Approximate values: calculated results with some random noise added.

If approximate r²SCAN+rVV10 with HSE06 band edges is used for Nowotny–Juza LiZnN(110) deposited on rhombohedral AlF3(10-14), the resulting valence-band offset (LiZnN minus AlF3) is 5.5 eV.
When Ru migration by the vacancy mechanism in W (Im-3m, bcc, on W's site, paired with a vacancy of W) is treated with approximate r2SCAN, the single-vacancy formation energy is about 3.42 eV.
Approximate PBE0 puts the (+2/0) transition level above the valence band for a pair made of a vacancy on the Si sublattice and interstitial O in beta-Si3N4 (remark: v_Si–O_i(+2) can rearrange into a lower defect; v_Si–O_i(0) can rearrange into a lower defect; v_Si–O_i can rearrange into a lower defect) at 1.18 eV.
For a pair made of Al on the Si site and Al on the Si site in Hf1 O4 Si1 (I41/amd, no. 141), approximate HSE06 gives the metastable (0/−1) acceptor level below the conduction band as 5.63 eV.
Result for the O-decorated (20-23) grain boundary of Ru (interstitial site no. 3), approximate r²SCAN (Ansatz, on a learned potential's structure, mesh ang: 32) level, mean segregation energy ΔE_seg per point defect: about -1.07 eV.
The table lists the approximate r2SCAN metastable (+2/+1) double donor level above the valence band for interstitial H next to interstitial H in ZrSiO4 (I41/amd) as 3.89 eV.
